Estimates, from a fitted model

Columns: ML-estimated thermal conductivity [W/(m K)]; ML-estimated modulus of rigidity [gigapascals]; ML-estimated polycrystalline bulk modulus [GPa]; ML-estimated formation energy [eV/atom]
K₃NbSe₄, 0.93 7.1 17 -1.25
Ta₄Al₀.₅Ga₀.₅C₃, 15.6 136 250 -0.63
CaH₄S₀.₆Se₀.₄O₆, 1.10 16.0 40 -1.64
BaS₀.₁₅Se₀.₈₅, 2.98 23.6 42 -2.34
ZnS₀.₉₉O₀.₀₁, 14.1 32.7 78 -1.06
Rb₃NaS₂, 1.19 9.3 21 -1.27
Mg₃Ga₂Ge₃O₁₂ [Ia3̄d, no. 230], 4.39 77 160 -2.44
CeBrO, 2.46 30.9 53 -3.29